# Values estimated by a neural network

Task: estimate the ML-r²SCAN+U result for Bi7Cu16SeO32 (C2).
Answer: plasma frequency 0.71 eV

Q: What does ML-HSE give for NaSrBr₃ (Cmcm)?
A: The estimated energy gap is 5.47 eV.

Task: estimate the ML-r²SCAN+rVV10 result for the (001) surface of UPo2Cl2 (P-1).
Answer: valence band maximum below the vacuum level 5.25 eV

Q: What does ML-r²SCAN give for PtSi deposited on H-terminated diamond(111)?
A: The interface energy is 0.29 J/m².

Task: estimate the ML-r²SCAN+rVV10 result for a film of trigonal La₂O₃(0001) on tetragonal TaO₂(100) (remark: this method failed a lab check).
Answer: work of separation per unit area 1.61 J/m²

Q: What does ML-r²SCAN with HSE06 band edges give for a substitutional N impurity at the S site in gallium(III) sulfide (Ga₂S₃) (I4̄2d) (remark: further charges may be stable)?
A: The charge-state transition level (0/-) referenced to the VBM is 0.75 eV.

Task: estimate the ML-r²SCAN result for CaZn₃O₄ (Cm).
Answer: directionally averaged lattice thermal conductivity κl at 300 K for a monoisotopic composition (Peierls–Boltzmann equation, r2SCAN) 9.9 W/m·K

Task: estimate the ML-r²SCAN+U result for Ca₂Mn(BO₃)₂ (R3̄m).
Answer: hole effective mass mp* 2.44 mₑ

Task: estimate the ML-r²SCAN+rVV10 result for a film of orthorhombic BaZnOS(110) on cubic ZrRu(111) (remark: this method failed a lab check).
Answer: work of separation per unit area 2.89 J/m²

Q: What does ML-r²SCAN with HSE06 band edges give for LaPt₅ deposited on Si(001) (remark: this method failed a lab check)?
A: The n-type barrier height is 0.62 eV.

Task: estimate the ML-r²SCAN result for BaAu₃Zn₂ (Cmcm).
Answer: estimated energy gap 0.00 eV

Task: estimate the ML-r²SCAN result for a (112̄4)-oriented surface of ordered Ba₀.₅Ca₀.₅Sn₃ (P6̄m2).
Answer: electron work function 3.55 eV

Q: What does ML-r²SCAN+rVV10 give for YZn(O₂)₂ (C2)?
A: The compression modulus is 123 GPa.

Task: estimate the ML-HSE result for Nb₆Si₂O₁₁ (R3̄m).
Answer: estimated energy gap 1.12 eV

Q: What does ML-r²SCANh give for MnNb2O6 (P42/mnm) (remark: without LO-TO splitting)?
A: The maximum zone-center phonon frequency (no LO-TO splitting) is 843 cm-1.

Task: estimate the ML-r²SCAN result for Sc₂Al₄TeO₁₂ (P1̄).
Answer: total (electronic + ionic) dielectric constant 12.8

Q: What does ML-r²SCAN and HSE06 give for SrSiF₅ (R3m)?
A: The total (electronic + ionic) dielectric constant is 6.02.

Task: estimate the ML-r²SCAN+rVV10 result for LaYAg₂Bi₄ (P4mm).
Answer: modulus of rigidity 28.6 GPa

Task: estimate the ML-r²SCAN+rVV10 with HSE06 band edges result for an orthorhombic Nb₃B₄(101)/hexagonal MoTe₂(0001) stack (remark: this method failed a lab check).
Answer: n-type barrier height 0.38 eV

Q: What does ML-r²SCAN give for CaMgSn₄ (P6̄m2)?
A: The plasma frequency is 3.86 eV.

Q: What does ML-r²SCAN+rVV10 give for a film of cubic Ta(110) on monoclinic BaBiO₃(101̄) (remark: this method failed a lab check)?
A: The work of separation per unit area is 4.74 J/m².

Q: What does ML-r²SCAN+rVV10 give for a (100)-oriented surface of zinc tin phosphide (ZnSnP₂) (I4̄2d)?
A: The surface energy γ is 1.01 J/m².

Q: What does ML-r²SCAN give for non-crystalline Al₀.₆₃Si₀.₃₇OxNy (N/(N+O) = 0.44) (remark: a learned potential made the glass)?
A: The static dielectric constant ε0 is 8.6.

Task: estimate the ML-r²SCAN+rVV10 with HSE06 band edges result for a Cd-on-Hg antisite in ordered Hg₀.₂₅Cd₀.₇₅Se (P4̄3m) (in the growth that favours it most) (remark: further charges may be stable).
Answer: formation energy (EF = Eg/2) -0.07 eV

Q: What does ML-r²SCAN give for PdZn deposited on Ge(110)?
A: The interface energy is 0.81 J/m².

Q: What does ML-r²SCAN give for ScIr₅Ga₇ (Imm2)?
A: The modulus of rigidity is 78 GPa.

Task: estimate the ML-r²SCAN and HSE06 result for Nd₃MgCrS₇ (P6₃).
Answer: high-frequency dielectric constant 6.52

Q: What does ML-r²SCAN+rVV10 with HSE06 band edges give for a cubic NbN(100)/rhombohedral B₆O(0001) stack (remark: this method failed a lab check)?
A: The n-type barrier height is 0.53 eV.

Q: What does ML-r²SCAN+rVV10 give for amorphous Nb38Ge19As43 (remark: a learned potential made the glass)?
A: The modulus of elasticity in tension is 93 GPa.

Q: What does ML-r²SCAN+rVV10 give for NaZn₂ReSi₃O₁₂ (P1̄) (at 300 K)?
A: The lattice thermal conductivity κ_pure of isotopically pure material is 1.93 W/m·K.

Q: What does ML-r²SCAN give for Tb deposited on 4H-SiC(0001)?
A: The interface energy is 0.70 J/m².

Q: What does an ML model of a learned potential give for amorphous Si57Al43 oxynitride with 22% N?
A: The specific mass is 2.67 g/cm^3.